formula  symmetry  method  largest shear piezoelectric strain coefficient [pC/N]
HgMgSi<sub>2</sub>P<sub>4</sub>  I-4  ML-r2SCAN  4.1
Zn<sub>2</sub>SO<sub>7</sub>Te  P2<sub>1</sub>  ML-r2SCAN  18.7
HgCdSi<sub>2</sub>As<sub>4</sub>  I-4  ML-r2SCAN  4.2
Ga<sub>3</sub>O<sub>7</sub>As  R3m  ML-r2SCAN  8.3
HMnBO<sub>3</sub>  P-6  ML-r2SCAN+U and HSE06  7.2
CoPmTeO<sub>6</sub>  P312  ML-r2SCAN+U  7.8
Zr<sub>11</sub>PO<sub>24</sub>  P1  ML-r2SCAN+U and HSE06  21.5
Sm<sub>5</sub>Bi<sub>11</sub>O<sub>24</sub>  C2  ML-r2SCAN and HSE06  12.0
ZnCa<sub>2</sub>Sb<sub>2</sub>  Cmc2<sub>1</sub>  ML-r2SCAN+rVV10 and r2SCAN  85
Cd<sub>2</sub>TeS  P3m1  ML-r2SCAN+rVV10 and r2SCAN  13.7
GeCdTe<sub>2</sub>  I-42d  ML-r2SCAN+rVV10 and r2SCAN  14.5
CdMgTe<sub>2</sub>  R3m  ML-r2SCAN+rVV10 and r2SCAN  6.6
ScInTe3  P41212  ML-r2SCAN+rVV10 and r2SCAN  2.88
VNiAg<sub>2</sub>S<sub>4</sub>  P-42m  ML-r2SCAN+U and HSE06  6.5
AlPSe<sub>2</sub>S<sub>2</sub>  C2  ML-r2SCAN+rVV10 and r2SCAN  10.1
VGaY<sub>2</sub>O<sub>6</sub>  P4mm  ML-PBEsol+U  4.9
AlNa<sub>24</sub>Te<sub>3</sub>N<sub>7</sub>  Imm2  ML-r2SCAN  10.3
Ni2(SeO4)(TeO3)  P21  ML-r2SCAN  14.2
TiSc<sub>2</sub>MnO<sub>6</sub>  R3  ML-r2SCAN+U and HSE06  8.5
half-Heusler BiNiTm  -  ML-r2SCAN  3.9
In<sub>4</sub>Mn<sub>3</sub>YSb<sub>4</sub>F<sub>24</sub>  P3  ML-r2SCAN+U+rVV10 and HSE06  60
Sr<sub>4</sub>SbAsS  I4mm  ML-r2SCAN+rVV10 and r2SCAN  6.5
InZn<sub>2</sub>AsN<sub>4</sub>  Pmn2<sub>1</sub>  ML-r2SCAN  6.9
CrInO<sub>4</sub>  I4<sub>1</sub>22  ML-r2SCAN+U and HSE06  3.6
AlCdSiSe<sub>4</sub>  I-4  ML-r2SCAN  13.0
CaLi<sub>2</sub>CsP<sub>2</sub>  Ccc2  ML-r2SCAN  7.6
RbCsTeF<sub>6</sub>  P3  ML-r2SCAN  41
NbTiAlO<sub>6</sub>  P1  ML-r2SCAN  10.7
MgZn<sub>3</sub>Te<sub>4</sub>  I-42m  ML-r2SCAN+rVV10 and r2SCAN  1.15
PbSb<sub>3</sub>PO<sub>14</sub>SH<sub>6</sub>  R3m  ML-r2SCAN+U and HSE06  16.3
CsAsO2N2H4  P43212  ML-r2SCAN  2.40